Estimated by a model fitted to DFT

silicon, Cr_i-F_i pair by ML-predicted HSE06 -> energy released by the reaction Cr_i(+1) + F_i(-1) → Cr_i–F_i(0) 1.06 eV
h-BN (space group P63/mmc), complex of substitutional Ge on the B sublattice and Nb in place of one B atom by estimated HSE06 -> complex binding energy for total charge +1 0.73 eV
zinc-blende GaAs, F_As-N_i pair by ML-HSE06 -> association energy for F_As(+2) + N_i(-1) → F_As–N_i(+1) 2.27 eV
β-Si3N4, substitutional Y on the Si site in the first coordination shell of Nb at a site normally held by Si by ML-estimated HSE06 (remark: shallow levels aren't counted) -> ε(-1/-2) − E_V 4.69 eV
monoclinic HfO2, P occupying one Hf site in the first coordination shell of Mg on the Hf sublattice by estimated HSE06 -> reaction energy gain for Mg_Hf(-2) + P_Hf(-3) → Mg_Hf–P_Hf(-5) -0.76 eV
wurtzite GaN, nearest-neighbor pair of a lithium interstitial and carbon replacing a gallium atom by ML-predicted HSE06 (remark: shallow levels aren't counted) -> transition level above valence band (+1/0) 2.9 eV
rutile SnO2 (space group P42/mnm), single Mo atom replacing Sn in the first coordination shell of C substituting for O by surrogate HSE06 -> binding energy (positive if they attract) (C_O(-1) + Mo_Sn(+1) → C_O–Mo_Sn(0)) 1.71 eV
θ-Al2O3 (space group C2/m), substitutional Cu on the Al site and a single Ni interstitial side by side by ML-predicted HSE06 -> association energy for Cu_Al(-2) + Ni_i(0) → Cu_Al–Ni_i(-2) 0.75 eV
wurtzite AlN, Hf substituting for Al immediately neighbouring one As atom in place of a host N atom by ML-predicted HSE06 -> energy gain upon As_N(0) + Hf_Al(-1) → As_N–Hf_Al(-1) 0.75 eV
4H-SiC (space group P6$_{3}$mc, No. 186), pair made of B replacing C and vanadium replacing C by estimated hybrid DFT (HSE06) -> association energy (energy cost of separating the pair) for neutral pair from neutral constituents 2.05 eV
cubic BAs (space group F-43m), nearest-neighbor pair of Re at a B site and an In_B substitution by surrogate HSE06 -> binding energy of the 0 complex 0.11 eV
α-quartz SiO2, N at an O site paired with interstitial Cu by estimated HSE06 -> binding energy (positive if they attract) (N_O(-1) + Cu_i(-1) → N_O–Cu_i(-2)) -0.25 eV
bixbyite In2O3, Mn on In's site next to interstitial F by ML-estimated HSE06 -> charge-neutral pair binding energy 1.09 eV
bixbyite Y2O3, Na_Y–V_Y complex with charge -5 by surrogate r2SCAN -> migration barrier 2.31 eV
monoclinic ZrO2 (space group P21/c), Ti replacing a Zr atom beside Sn at a Zr site by estimated HSE06 -> stabilization energy of the pair in Sn_Zr(0) + Ti_Zr(-1) → Sn_Zr–Ti_Zr(-1) 0.05 eV
tetragonal SrTiO3, fluorine replacing an oxygen atom next to substitutional tungsten on the titanium sublattice by ML-predicted HSE06 (remark: shallow levels aren't counted) -> transition level for +2/+1 relative to the VBM 3.21 eV
bulk 2H-MoS2, Cl-on-S substitution and the Mn_i defect on neighbouring sites by ML-predicted HSE06 (remark: shallow levels aren't counted) -> transition level above valence band (+2/+1) 0.56 eV
CuAu-I ordered InGaAs2 (space group P-4m2), Re on In's site next to Y on Ga's site, an ordered alloy by ML-HSE06 -> energy gain upon Re_In(+2) + Y_Ga(0) → Re_In–Y_Ga(+2) 0.12 eV
InGaZnO4 (space group P2/m), B_Ga-Sn_In complex, an ordered alloy by ML-HSE06 -> binding energy of the neutral pair 0 eV
zinc-blende ZnTe, complex of a magnesium atom occupying a zinc site and scandium at a zinc site by ML-estimated HSE06 (remark: shallow levels aren't counted) -> transition level below conduction band (+1/-1) 0.23 eV
diamond (C), nearest-neighbor pair of Ti at a C site and P substituting for C by surrogate HSE06 (remark: shallow levels aren't counted) -> +2/+1 level relative to the VBM 0.14 eV
hexagonal La2O3 (space group P-3m1), arsenic replacing a lanthanum atom next to bromine on the oxygen site by ML-predicted HSE06 (remark: shallow levels aren't counted) -> +5/+3 thermodynamic level (from VBM) 0.29 eV
HfZrO4 (space group Pc), nearest-neighbor pair of an yttrium atom occupying a hafnium site and a barium atom occupying a zirconium site, an ordered alloy by ML-predicted HSE06 -> equilibrium binding energy at mid-gap -0.19 eV
ceria (CeO2) (space group Fm-3m), interstitial Be as a nearest neighbour of one Ni atom in place of a host Ce atom by ML-HSE06 -> pair binding energy (Ni_Ce(-2) + Be_i(+1) → Ni_Ce–Be_i(-1)) 1.71 eV